Estimated by a model fitted to DFT

crystal & symmetry & case & functional & remark & result \\
\hline
zinc-blende CdTe & - & interstitial Si atoms, q = +4 & estimated r2SCAN & - & kinetic barrier to long-range diffusion 1.32 eV \\
SiGe, ordered as zinc blende (the real alloy is random) & - & As-on-Ge substitution paired with P on the Ge sublattice at nearest-neighbour distance & surrogate HSE06 & shallow levels aren't counted & +2/+1 thermodynamic level (from VBM) 0.86 eV \\
hexagonal GaN & - & one Y atom in place of a host Ga atom paired with Nb on the Ga sublattice at nearest-neighbour distance & ML-estimated HSE06 & shallow levels aren't counted & location of ε(+2/+1) above the valence band edge 2.1 eV \\
cuprite Cu2O & - & O monovacancy paired with one In atom in place of a host Cu atom at nearest-neighbour distance & ML-estimated HSE06 & shallow levels aren't counted & E_C − ε(+1/0) 0.85 eV \\
cubic Sc2O3 & - & substitutional Ga on the Sc sublattice paired with Mg in place of one Sc atom & surrogate HSE06 & shallow levels aren't counted & location of ε(+1/0) above the valence band edge 0.71 eV \\
rutile GeO2 & - & complex of a vacant Ge site and C occupying one O site at nearest-neighbour separation & surrogate HSE06 & shallow levels aren't counted & E_C − ε(+4/+2) 2.72 eV \\
4H-SiC & - & nearest-neighbor pair of Ti at a Si site and Ge replacing a C atom & surrogate HSE06 & - & neutral binding energy 0.27 eV \\
h-BN & P63/mmc & Li on B's site next to interstitial Be & estimated HSE06 & - & binding energy (positive if they attract) (Fermi level at mid-gap) 5.26 eV \\
C & Fd-3m & B_C substitutional defect adjacent to the Bi-on-C substitution & ML-predicted HSE06 & shallow levels aren't counted & E(0/-1) − E_VBM 4.75 eV \\
β-Ga2O3 & C2/m & vacancy of Ga next to a vacancy of Ga & estimated HSE06 & - & pair binding energy for a Fermi level at mid-gap 0.56 eV \\
monoclinic ZrO2 & - & Be_Zr-In_Zr pair & estimated HSE06 & - & binding energy (positive if they attract) (Be_Zr(+1) + In_Zr(0) → Be_Zr–In_Zr(+1)) 1.15 eV \\
HfO2 & P21/c & N_O bound to a nearest-neighbour O vacancy [-1], monoclinic & ML-r2SCAN & - & hopping barrier for long-range diffusion 3.09 eV \\
YF3 & Pnma & N migration by the interstitial mechanism, orthorhombic, charge +3 & estimated HSE06 & - & long-range migration barrier 1.09 eV \\
orthorhombic Si2N2O & - & As on the N sublattice immediately neighbouring substitutional B on the Si site & ML-HSE06 & - & pair binding energy at total charge +1 2.73 eV \\
GaSb & F-43m & interstitial Sn diffusion, zinc-blende, charge 0 & estimated r2SCAN & - & migration barrier 0.82 eV \\
wurtzite BeO & P63mc & F on the O sublattice in the first coordination shell of the Mg-on-Be substitution & estimated HSE06 & - & defect-pair binding energy for F_O(+1) + Mg_Be(0) → F_O–Mg_Be(+1) 0.35 eV \\